As2Se3 (R3c, no. 161), neutral vacancy on the As sublattice (V_{As}), arsenic-rich environment
functional: ML-DFT (r2SCAN)
E_form: 1.4 eV

Cu2HgGeSe3S (Cm), neutral Cu vacancy, Cu-rich
functional: ML-DFT (r2SCAN)
E_form: 0.3 eV